Estimated by a model fitted to DFT

formula & symmetry & system & functional & migration barrier [eV] \\
\hline
rock-salt TaC & Fm-3m & vacancy-assisted diffusion of substitutional Nb on Ta sites & ML-r2SCAN & 5.07 \\
SiC & F-43m & W migration by the interstitial mechanism, 3C, charge +6 & ML-estimated HSE06 & 3.83 \\
Al2O3 & R-3c & Mo migration by the interstitial mechanism, corundum, charge 0 & ML-r2SCAN & 2.82 \\
zircon-type HfSiO$_{4}$ & I4$_{1}$/amd & interstitial Ti ($\mathrm{Ti_{i}}$) diffusion, q = 0 & estimated HSE06 & 0.64 \\
zinc-blende ZnTe & F-43m & interstitial Mn ($\mathrm{Mn_{i}}$) diffusion, q = +1 & ML-predicted r2SCAN & 0.47 \\
rock-salt MgO & Fm-3m & interstitial Ag ($\mathrm{Ag_{i}}$) diffusion, q = +2 & ML-predicted HSE06 & 1.02 \\
bcc W & Im-3m & vacancy-assisted diffusion of substitutional Mn on W sites & surrogate r2SCAN & 1.94 \\
zinc-blende BAs & F-43m & interstitial Ag ($\mathrm{Ag_{i}}$) diffusion, q = 0 & ML-predicted HSE06 & 1.12 \\
zinc-blende InP & F-43m & interstitial Ga ($\mathrm{Ga_{i}}$) diffusion, q = -1 & surrogate r2SCAN & 1.03 \\
rhombohedral YOF & R-3m & interstitial Cr ($\mathrm{Cr_{i}}$) diffusion, q = +3 & ML-r2SCAN & 2.29 \\
tetragonal SnO & P4/nmm & vacancy-assisted diffusion of substitutional As on O sites, q = +1 & ML-predicted HSE06 & 1.83 \\
ZrN & Fm-3m & Pd migration by the vacancy mechanism, rock-salt, on Zr's site, paired with a vacancy of Zr & ML-r2SCAN & 3.11 \\
tetragonal ZrO$_{2}$ & P4$_{2}$/nmc & interstitial Pd ($\mathrm{Pd_{i}}$) diffusion, q = +1 & surrogate r2SCAN & 1.81 \\
zircon-type ZrSiO$_{4}$ & I4$_{1}$/amd & interstitial Sb ($\mathrm{Sb_{i}}$) diffusion, q = +5 & ML-estimated r2SCAN & 1.92 \\
cuprite Cu$_{2}$O & Pn-3m & interstitial Al ($\mathrm{Al_{i}}$) diffusion, q = +1 & surrogate r2SCAN & 0.71 \\
fluorite-type CaF$_{2}$ & Fm-3m & interstitial vanadium diffusion, q = +1 & estimated HSE06 & 1.59 \\